# ML estimates for known or invented materials

Calculations on the Mo–Ru antisite pair in Sr2RuMoO6 (C2/m) (charge: 0) with ML-r2SCAN yield an energy to exchange two nearby atoms of 0.2 eV.
With ML-HSE06, we obtain for a substitutional aluminum impurity at the yttrium site (Al<sub>Y</sub>) in yttrium(III) oxide (Ia-3) (remark: further charges may be stable) a transition level above valence band (0/-1) of 5.3 eV.